A fitted model's guesses for real and hypothetical materials (not calculations):

KBaHfCrO$_{6}$ [F-43m, #216] by ML-r2SCAN meta-GGA => bulk modulus B 179 GPa